Neural-network predictions for possibly hypothetical materials (not first-principles results)

At the ML-r²SCAN level, Ti4CoZn (space group P4/mmm) shows a reflectance (dip in reflectance) of 49.9 %.

At the ML-r²SCAN level, Sr2Mg2GeSi (space group P-6m2) shows a reflectance (dip in reflectance) of 41.4 %.

At the ML-r²SCAN level, Sr2MgRh3As4 (space group P-4m2) shows a reflectance (dip in reflectance) of 22.8 %.

At the ML-r²SCAN level, ScMoN (space group P-3m1) shows a reflectance (dip in reflectance) of 45.8 %.

At the ML-r²SCAN level, Pt8Pd5CuInBa2 (space group Pmmm) shows a reflectance (dip in reflectance) of 56.3 %.

According to ML-r²SCAN, Zr6Sc20Ti4C25 (space group C2/m) has a reflectance (dip in reflectance) of 35.0 %.

At the ML-r²SCAN level, K3Li2Ge4Pt3Au (space group P4/m) shows a reflectance (dip in reflectance) of 32.8 %.

According to ML-r2SCAN+rVV10, Bi4In6Sr (space group P-6m2) has a reflectance (dip in reflectance) of 63.2 %.

According to ML-r²SCAN, CoTa4V5 (space group P4/mmm) has a reflectance (dip in reflectance) of 50.3 %.

According to ML-r²SCAN, VCu2 (space group Immm) has a reflectance (dip in reflectance) of 52.8 %.

According to ML-r²SCAN, ZnPd4Ca2Ge3 (space group P-4m2) has a reflectance (dip in reflectance) of 43.1 %.

At the ML-r²SCAN level, HfAu5 (space group P-1) shows a reflectance (dip in reflectance) of 43.8 %.

At the ML-r²SCAN level, Ir12NiCr2Sc3 (space group Fm-3) shows a reflectance (dip in reflectance) of 63.0 %.

According to ML-r²SCAN, ZnTaNi2 (space group P4/mmm) has a reflectance (dip in reflectance) of 39.8 %.

At the ML-r²SCAN level, Pb2Zr7C6 (space group R-3m) shows a reflectance (dip in reflectance) of 42.4 %.

According to ML-r²SCAN, Ru3Ti2Sc (space group P-3m1) has a reflectance (dip in reflectance) of 52.7 %.